Machine-learning estimates, not calculations

[ML-predicted r²SCAN+rVV10] HfO2(11-1) [P21/c]/Na2HgO2(001) [I4/mmm] interface: work of separation = 0.74 J m-2